Estimated by a model fitted to DFT

compound	space group	case	method	remark	result
germanium	Fd-3m	magnesium hopping between interstitial positions, diamond-cubic, q = 0	ML-estimated HSE	-	migration barrier 1.16 eV
4H-silicon carbide	-	complex formed by a substitutional arsenic impurity at the carbon site and a substitutional bismuth impurity at the silicon site	surrogate HSE	shallow levels aren't counted	transition level ε(2+/0) measured from the VBM 1.8 eV
tin dioxide	P42/mnm	palladium hopping between interstitial positions, rutile, q = +3	ML-predicted r²SCAN	-	migration barrier 0.97 eV
Cu2O	Pn-3m	Ag migration by the interstitial mechanism, cuprite, charge +1	ML-r²SCAN	-	migration barrier 0.27 eV
zincblende SiGe	-	complex formed by a substitutional gallium impurity at the silicon site and a substitutional strontium impurity at the silicon site, an ordered alloy	ML-estimated HSE	shallow levels aren't counted	transition level ε(1-/2-) measured from the VBM 0.78 eV
bixbyite scandium oxide	-	complex formed by a substitutional lanthanum impurity at the scandium site and a substitutional titanium impurity at the scandium site	ML-HSE	-	E_b (neutral pair from neutral constituents, energy released on pairing) 0.21 eV
carbon	Fd-3m	complex formed by substitutional bismuth and substitutional tin	ML-predicted HSE	-	E_b ((Bi_{C}-Sn_{C})[0] formed from Bi_{C}[0] + Sn_{C}[0], energy released on pairing) -1.32 eV
IGZO	P2/m	complex formed by a substitutional cadmium impurity at the gallium site and a substitutional phosphorus impurity at the oxygen site, an ordered alloy	ML-HSE	-	E_b ((Cd_{Ga}-P_{O})[5+] formed from Cd_{Ga}[0] + P_{O}[5+], energy released on pairing) 2.26 eV
wurtzite AlN	P63mc	vacancy of N next to interstitial vanadium (V, which isn't a vacancy)	estimated HSE	-	E_b ((V_{N}-vanadium_{i})[1+] formed from V_{N}[0] + vanadium_{i}[1+], energy released on pairing) 2.38 eV
monoclinic hafnium oxide	P21/c	complex formed by a substitutional lithium impurity at the hafnium site and a substitutional scandium impurity at the hafnium site	ML-predicted HSE	-	E_b ((Li_{Hf}-Sc_{Hf})[1+] formed from Li_{Hf}[1+] + Sc_{Hf}[0], energy released on pairing) 0.77 eV
α-quartz SiO2	P3221	interstitial C next to interstitial Cu	estimated HSE	shallow levels aren't counted	transition level ε(2+/1+) measured down from the CBM 5.88 eV
diamond cubic silicon	-	complex formed by nickel at an interstitial site and vanadium at an interstitial site	ML-estimated HSE	-	E_b ((Ni_{i}-vanadium_{i})[2+] formed from Ni_{i}[0] + vanadium_{i}[2+], energy released on pairing) 0.19 eV
monoclinic zirconia	-	complex formed by a substitutional silicon impurity at the oxygen site and a substitutional silicon impurity at the zirconium site	surrogate HSE	-	E_b ((Si_{O}-Si_{Zr})[6+] formed from Si_{O}[6+] + Si_{Zr}[0], energy released on pairing) 2.29 eV
θ-alumina	-	complex formed by a substitutional chlorine impurity at the oxygen site and the oxygen self-interstitial	ML-HSE	shallow levels aren't counted	transition level ε(2+/1+) measured from the VBM 0.27 eV
sphalerite-type cadmium telluride	-	complex formed by a substitutional germanium impurity at the cadmium site and oxygen at an interstitial site	estimated HSE	shallow levels aren't counted	transition level ε(2+/0) measured from the VBM 0.83 eV
wurtzite gallium nitride	P63mc	complex formed by a substitutional hafnium impurity at the gallium site and a substitutional hafnium impurity at the gallium site	surrogate HSE	-	E_b ((Hf_{Ga}-Hf_{Ga})[1+] formed from Hf_{Ga}[1+] + Hf_{Ga}[1+] + e⁻, energy released on pairing) -0.17 eV